Learned estimates of DFT results (not first-principles results):

[ML-r2SCAN+rVV10] Fm-3m magnesium stannide (111)/Ia-3 holmium oxide (110) junction (remark: this method failed a lab check): work of separation per unit area = 1.20 J m⁻²
[ML-r2SCAN+rVV10] Fd-3m LaPt2(100) on P63cm YInO3(10-10) (remark: this method failed a lab check): work of separation per unit area = 2.49 J m⁻²
[ML-r2SCAN+rVV10] P6_3/mmc vanadium phosphide (10-10)/P-4m2 InGaSb2 (100) [zincblende (110)] junction (remark: this method failed a lab check): work of separation per unit area = 1.03 J m⁻²
[ML-r2SCAN+rVV10] F-43m silicon carbide (111)B/P6_3/mmc ruthenium (0001) junction (remark: this method failed a lab check): work of separation per unit area = 4.47 J m⁻²
[ML-r2SCAN+rVV10] Fm-3m LiF(100) on F-43m CuCl(110) (remark: this method failed a lab check): work of separation per unit area = 0.16 J m⁻²
[ML-r2SCAN+rVV10] Pnnm Zr2Se (100)/F-43m indium phosphide (110) junction (remark: this method failed a lab check): work of separation per unit area = 1.74 J m⁻²
[ML-r2SCAN+rVV10] Pm-3m CoGa (110)/Fd-3m germanium (100) junction (remark: this method failed a lab check): work of separation per unit area = 2.13 J m⁻²
[ML-r2SCAN+rVV10] Fm-3m platinum (100)/P-31m strontium metaantimonate (11-20) junction (remark: this method failed a lab check): work of separation per unit area = 1.75 J m⁻²